Estimated by a model fitted to DFT

CsAgO (110)/hexagonal MoTe2 (0001) by ML-estimated r2SCAN+rVV10 -> work of separation W_sep 0.3 J m-2
Ru (10-10)/SrZn2As2 (10-11) by ML-estimated r2SCAN+rVV10 (remark: this method failed a lab check: work of separation) -> work of separation W_sep 2.3 J m-2
V2AlC (10-10)/Na2Te (110) by ML-estimated r2SCAN+rVV10 (remark: this method failed a lab check: work of separation) -> work of separation W_sep 0.6 J m-2
monoclinic Ga2O3 (100)/MgMoN2 (10-12) by ML-estimated r2SCAN+rVV10 -> work of separation W_sep 1.2 J m-2
NbPd3 (112)/hexagonal MoS2 (0001) by ML-estimated r2SCAN+rVV10 (remark: this method failed a lab check: work of separation) -> work of separation W_sep 1.2 J m-2
MnSb (10-11)/Ni3N (0001) by ML-estimated r2SCAN+rVV10 -> work of separation W_sep 3 J m-2
NbRh3 (110)/CuAlSe2 (110) by ML-estimated r2SCAN+rVV10 (remark: this method failed a lab check: work of separation) -> work of separation W_sep 3 J m-2
ZrTe2 (0001)/BiPO4 (0001) by ML-estimated r2SCAN+rVV10 (remark: this method failed a lab check: work of separation) -> work of separation W_sep 0.3 J m-2
V-terminated SrVO3 (001) covered by Pd (111) by ML-estimated r2SCAN+rVV10 (remark: this method has passed no lab check, and failed one on pairs that react) -> work of separation W_sep 1.6 J m-2
Pd (110)/Sr (10-10) by ML-estimated r2SCAN+rVV10 -> work of separation W_sep 3.4 J m-2
R32 Ni3Se2(10-11) on Pnma SrZrO3(010) by ML-estimated r2SCAN+rVV10 (remark: this method failed a lab check: work of separation) -> work of separation W_sep 1 J m-2
Fe3Al (110)/BAs (110) by ML-estimated r2SCAN+rVV10 (remark: this method failed a lab check: work of separation) -> work of separation W_sep 2.5 J m-2
P63/mmc Mo2GaC(0001) on I4/mmm Nd2O2Te(103) by ML-estimated r2SCAN+rVV10 (remark: this method failed a lab check: work of separation) -> work of separation W_sep 2 J m-2
Hf3AlN (001)/Ta5B6 (010) by ML-estimated r2SCAN+rVV10 -> work of separation W_sep 4.5 J m-2
hexagonal C (0001)/Ir3Si (001) by ML-estimated r2SCAN+rVV10 -> work of separation W_sep 0.5 J m-2
V2C (111) covered by La (001) by ML-estimated r2SCAN+rVV10 (remark: this method has passed no lab check, and failed one on pairs that react) -> work of separation W_sep 2.9 J m-2
WSi2 (001) covered by Cr (110) by ML-estimated r2SCAN+rVV10 (remark: this method has passed no lab check, and failed one on pairs that react) -> work of separation W_sep 4 J m-2
rhombohedral GeTe (11-20)/CaCl2 (100) by ML-estimated r2SCAN+rVV10 -> work of separation W_sep 0.2 J m-2
Cu (100)/NaInSe2 (10-14) by ML-estimated r2SCAN+rVV10 (remark: this method failed a lab check: work of separation) -> work of separation W_sep 1.2 J m-2
MgF2 (100)/Ag2GeO3 (011) by ML-estimated r2SCAN+rVV10 -> work of separation W_sep 0.8 J m-2
Ta (110)/SiTe2 (0001) by ML-estimated r2SCAN+rVV10 -> work of separation W_sep 3 J m-2
TaS3 (10-2)/Ti (10-11) by ML-estimated r2SCAN+rVV10 -> work of separation W_sep 3.5 J m-2
P63/mmc Ti2AlN(0001) on P6/mmm YCu5(0001) by ML-estimated r2SCAN+rVV10 -> work of separation W_sep 4.6 J m-2
Y2BiO2 (101)/PbTe (111) by ML-estimated r2SCAN+rVV10 (remark: this method failed a lab check: work of separation) -> work of separation W_sep 0.7 J m-2
V6Si5 (110)/BAs (110) by ML-estimated r2SCAN+rVV10 (remark: this method failed a lab check: work of separation) -> work of separation W_sep 2.2 J m-2
VRh3 (100)/Cu2CdGeTe4 (001) by ML-estimated r2SCAN+rVV10 (remark: this method failed a lab check: work of separation) -> work of separation W_sep 2.9 J m-2
Ca3WO6 (10-1)/Si (111) by ML-estimated r2SCAN+rVV10 -> work of separation W_sep 1.9 J m-2
SrTl (111)/Sr3V2O8 (0001) by ML-estimated r2SCAN+rVV10 (remark: this method failed a lab check: work of separation) -> work of separation W_sep 1.5 J m-2
TaO2 (100)/TiIr3 (111) by ML-estimated r2SCAN+rVV10 -> work of separation W_sep 3.1 J m-2
Fm-3m Pd(100) on C2/m CuAl(10-1) by ML-estimated r2SCAN+rVV10 -> work of separation W_sep 4.5 J m-2
La3TaO7 (001)/RuSi (110) by ML-estimated r2SCAN+rVV10 -> work of separation W_sep 1.6 J m-2
VH2 (110)/Cu3Al (001) by ML-estimated r2SCAN+rVV10 -> work of separation W_sep 2.8 J m-2